crystal & symmetry & system & theory & remark & result \\
\hline
MnO$_{4}$W & P$\bar{1}$ & (101) surface, from the bulk band edges & ML-HSE06 hybrid DFT & - & ionization energy 6.59 eV \\
4H-SiC covered by a-B$_{2}$O$_{3}$ & - & - & ML-r2SCAN with hybrid band edges & a learned potential made the glass; this method failed a lab check & electron barrier 3.68 eV \\
Al & P6$_{3}$/mmc & dilute Au dopant & ML-r2SCAN meta-GGA & - & heat of solution from its element -0.35 eV \\
Ti$_{3}$C$_{2}$H$_{3}$ & R$\bar{3}$m & (0001) surface & ML-r2SCAN meta-GGA & - & work function 4.17 eV \\
interface of β-Al$_{1.5}$In$_{0.5}$O$_{3}$ with β-In$_{0.5}$Ga$_{1.5}$O$_{3}$ grown on β-Al$_{0.5}$In$_{0.5}$GaO$_{3}$(010) & - & - & an ML model of a dielectric-dependent hybrid + SOC & this method failed a lab check & hole barrier from the first layer into the second -0.26 eV \\
SiSn & Pnma & - & ML-r2SCAN meta-GGA & - & phonon-limited resistivity at 300 K 27.5 μΩ cm \\
Se$_{3}$Tl$_{2}$ & C2/c & - & ML-HSE06 hybrid DFT & - & electronic permittivity 12.1 \\
Co$_{7}$La$_{4}$MgTi$_{2}$ & Cm & - & ML-r2SCAN meta-GGA & - & shear modulus 23.1 GPa \\